# Values estimated by a neural network for possibly hypothetical materials

ML-DFT-HSE06 run on ordered In0.5Al0.5Sb (P-4m2), Mg replacing In (remark: further charges may be stable) finished: acceptor level (0/-) above Ev = 0.02 eV
ML-r²SCAN+rVV10 with HSE06 band edges run on SiC(110) (F-43m)/orthorhombic SrH2(100) heterostructure finished: VBO (SiC relative to SrH2) = 1.22 eV
ML-r²SCAN+rVV10 with HSE06 band edges run on Ag(111)/monolayer ZrNCl (remark: this method failed a lab check) finished: n-type Schottky barrier = 0.12 eV
ML-r²SCAN+rVV10 run on cubic Si(110)/half-Heusler ZrCoBi(110) junction (remark: this method failed a lab check) finished: work of separation per unit area = 2.59 J m-2
ML-DFT-HSE06 run on Al4SiAs2Te (I-4), As vacancy defect (remark: further charges may be stable) finished: donor level (+/0) above Ev = 1.05 eV
an ML model of a dielectric-dependent hybrid + SOC run on interface of KTaO3 with NaTaO3, strained to LaGa0.25Sc0.75O3 (001) (remark: this method failed a lab check) finished: VBO (KTaO3 relative to NaTaO3) = 0.03 eV
ML-DFT-r2SCAN run on Ni2MnO4(10-10) (P321) finished: work function Φ = 5.54 eV
ML-DFT-HSE06 run on GaReO4 (P2_12_12_1) finished: formation enthalpy = -1.59 eV atom⁻¹
ML-DFT-r2SCAN run on amorphous ZrO2–largely disordered Au3In interface, with 4.5 O/nm² at the interface (remark: a learned potential made the glass) finished: ideal work of separation with unrelaxed surfaces = 3.20 J m-2
ML-DFT-r2SCAN run on NaYHP3O10 (P-1) (remark: without LO-TO splitting) finished: ω_max(Γ) = 2686 cm⁻¹
ML-r²SCAN+rVV10 run on I4/mcm RbN3(112) on F-43m ZnS(110) (remark: this method failed a lab check) finished: work of separation per unit area = 0.54 J m-2
ML-DFT-HSE06 run on C14H19IN2(001) (P-1), from the bulk band edges finished: E_vac − E_VBM = 5.48 eV
ML-DFT-r2SCAN run on strontium orthotitanate (Sr2TiO4) (I4mm), (112)-oriented surface finished: γ_surf = 1.13 J m-2
ML-r²SCAN+rVV10 with HSE06 band edges run on MnSi4P5 (P1), Zn replacing Mn, in the growth that favours it most (remark: further charges may be stable) finished: defect formation energy E^f for a mid-gap Fermi level = 0.86 eV
ML-r²SCAN+rVV10 run on C5H5N3OS (P2_1/c) finished: predicted bandgap energy = 2.83 eV
ML-r²SCAN+rVV10 run on P6322 Ni3N(0001) on Fm-3m PbSe(111) (remark: this method failed a lab check) finished: work of separation per unit area = 1.33 J m-2
ML-DFT-r2SCAN run on Cr3Ge deposited on 4H-SiC(000-1) finished: interface energy = 2.48 J m-2
ML-DFT-r2SCAN run on RbZn2GaSe4 (I-42m) finished: average lattice thermal conductivity κL at 300 K without isotope scattering (Boltzmann transport equation, r2SCAN) = 2.48 W/m-K
ML-DFT-r2SCAN run on amorphous HfSiO4–Al3Ga interface, with 2 O/nm² at the interface (remark: a learned potential made the glass) finished: ideal work of separation with unrelaxed surfaces = 1.52 J m-2
ML-r²SCAN+U run on CdLaCrO4 (I4mm) finished: G = 77 GPa
ML-DFT-r2SCAN run on Cd2ZnGaSi2Sb5Te (P1) finished: r2SCAN electronic dielectric constant = 13.2
ML-r²SCAN+rVV10 run on Ba6MgCd2Si3P8 (Pc) finished: effective mass of electrons = 0.69 mₑ
ML-DFT-r2SCAN run on SiPoO4 (I4_1/amd) finished: B0 = 170 GPa
ML-r²SCAN+rVV10 run on Tl(0001) on an Al-terminated LiAlO2(101) substrate (remark: this method failed a lab check) finished: interface separation energy = 0.66 J m-2
ML-r²SCAN+rVV10 run on rhombohedral ZnPtF6(01-12)/cubic ZrO2(111) junction (remark: this method failed a lab check) finished: work of separation per unit area = 0.81 J m-2
ML-r²SCAN with HSE06's shift run on a-(Al2O3)0.573(SiO2)0.226(HfO2)0.161(La2O3)0.04 (remark: a learned potential made the glass; this method failed a lab check) finished: predicted Tauc band gap = 6.25 eV
ML-HSE06 + SOC run on In0.75Al0.1875Ga0.0625As/AlP on AlAs0.3125Sb0.6875(001) (remark: this method failed a lab check) finished: VBO (In0.75Al0.1875Ga0.0625As relative to AlP) = 0.37 eV
ML-DFT-HSE06 run on Sr3BiAsSe6 (Cc) finished: predicted bandgap energy = 1.89 eV
ML-r²SCAN+rVV10 run on C8F10Br2N6O2Zn (P-1) finished: effective mass of a hole (m*h) = 10.6 mₑ
ML-DFT-r2SCAN run on a-(SiO2)0.482(ZrO2)0.341(Nb2O5)0.124(Ga2O3)0.053 (remark: a learned potential made the glass) finished: static relative permittivity = 10.8
ML-DFT-r2SCAN run on Mg2TaN3 (Cmc21) finished: average lattice thermal conductivity κL at 300 K without isotope scattering (Boltzmann transport equation, r2SCAN) = 35 W/m-K
ML-r²SCAN+rVV10 with HSE06 band edges run on R-3m CuAlO2(01-12) on F-43m GaP(100) finished: VBO (CuAlO2 relative to GaP) = -1.17 eV